Surrogate-model predictions

With ML-HSE, we obtain for Ca_Zr–V_Zr in m-zirconium oxide a binding energy of the complex (> 0 is attractive) for Ca_Zr (q = 0) + V_Zr (q = 0) → (Ca_Zr–V_Zr) (q = 0) of 1.23 eV.
Calculations on La_Hf–Li_i in ferroelectric orthorhombic hafnium dioxide with estimated HSE yield a binding energy of the complex (> 0 is attractive) for La_Hf (q = -1) + Li_i (q = -1) → (La_Hf–Li_i) (q = -2) of 0.34 eV.
Calculations on Cd_Ga–Cl_N in GaN (gallium(III) nitride) with ML-HSE yield a binding energy of the complex (> 0 is attractive) for neutral defects of 3.79 eV.
With ML-HSE, we obtain for Sc on Hf's site next to Ta on Zr's site in HfZrO4 (space group Pc) (an ordered alloy) a binding energy of the complex (> 0 is attractive) for Sc_Hf (q = -1) + Ta_Zr (q = -3) → (Sc_Hf–Ta_Zr) (q = -4) of -0.27 eV.